Neural-network predictions for real and hypothetical materials (not simulated directly).

With ML-r2SCAN meta-GGA, we obtain for Ca2Gd4AsNO8 (space group Pnma) a hole density-of-states effective mass of 4.8 m0. Calculations on SrCuF4 (space group P21/c) with ML-r2SCAN meta-GGA yield a hole density-of-states effective mass of 15.2 m0. With ML-r²SCAN+rVV10, we obtain for C5H8N2P (space group Cmcm) a hole density-of-states effective mass of 4.7 m0. Calculations on monoclinic Rb<sub>2</sub>PbUTe<sub>4</sub> (space group P2/m) with ML-r²SCAN+rVV10 yield a hole density-of-states effective mass of 2.04 m0. With ML-r²SCAN+rVV10, we obtain for Ge16H16P2O (space group P-1) a hole density-of-states effective mass of 2.43 m0. Calculations on cubic La<sub>2</sub>AgSbS<sub>5</sub> (space group P2<sub>1</sub>3) with ML-r2SCAN meta-GGA yield a hole density-of-states effective mass of 4.5 m0. Calculations on CrThO3 (space group Pnma) with ML-r2SCAN meta-GGA yield a hole density-of-states effective mass of 7.4 m0. With ML-r²SCAN+rVV10, we obtain for C15H6SrN7S (space group C2/m) a hole density-of-states effective mass of 5.5 m0. Calculations on Mn12O28PW2Y (space group Pnma) with ML-r2SCAN meta-GGA yield a hole density-of-states effective mass of 5.8 m0. With ML-r²SCAN+rVV10, we obtain for monoclinic Se<sub>5</sub>H<sub>11</sub>KO<sub>8</sub>S (space group P2<sub>1</sub>) a hole density-of-states effective mass of 7.3 m0. Calculations on C16H13BrN2Se4S (space group P-1) with ML-r²SCAN+rVV10 yield a hole density-of-states effective mass of 7.1 m0. With ML-r²SCAN+rVV10, we obtain for monoclinic TeH<sub>32</sub>W<sub>17</sub>C<sub>17</sub>SN<sub>2</sub> (space group C2/c) a hole density-of-states effective mass of 3.12 m0. With ML-r²SCAN+rVV10, we obtain for PbBiRbCl6 (space group Pmn21) a hole density-of-states effective mass of 2.62 m0. With ML-r²SCAN+rVV10, we obtain for triclinic C<sub>8</sub>Hg<sub>10</sub>F<sub>3</sub>N<sub>3</sub>O<sub>3</sub> (space group P-1) a hole density-of-states effective mass of 1.71 m0. Calculations on Sr3Mg(AsO4)2 (space group P-3m1) with ML-r2SCAN meta-GGA yield a hole density-of-states effective mass of 5.9 m0. Calculations on rhombohedral MgLu<sub>2</sub>Te<sub>4</sub> (space group R-3m) with ML-r²SCAN+rVV10 yield a hole density-of-states effective mass of 1.06 m0.